Output of a DFT surrogate (not first-principles results).

Calculations on the In0.125Ga0.875As0.6875P0.3125/Si1−xGex (x = 0.59375) heterojunction (substrate: Ge(001)) with ML-HSE06 with spin–orbit coupling (remark: this method failed a lab check) yield a hole barrier from the first layer into the second of -0.35 eV.
Calculations on the InxGa1−xAs (x = 0.9375)/In0.5625Al0.4375As0.25P0.75 heterojunction (substrate: In0.25Ga0.75As(001)) with ML-HSE06 with spin–orbit coupling (remark: this method failed a lab check) yield a hole barrier from the first layer into the second of 0.76 eV.
Calculations on the AlAs1−xSbx (x = 0.875)/AlxGa1−xSb (x = 0.125) heterojunction (substrate: In0.625Al0.375As(001)) with ML-HSE06 with spin–orbit coupling (remark: this method failed a lab check) yield a hole barrier from the first layer into the second of -0.50 eV.
With ML-HSE06 with spin–orbit coupling, we obtain for the InxAl1−xSb (x = 0.1875)/CdxMg1−xTe (x = 0.125) heterojunction (substrate: MgS0.0625Te0.9375(001)) (remark: this method failed a lab check) a hole barrier from the first layer into the second of 1.21 eV.